| Compound | Symmetry | Theory | Hole mass [m_e] |
|---|---|---|---|
| SrBO₃H | P2₁/c, no. 14 | ML-r2SCAN meta-GGA | 4.0 |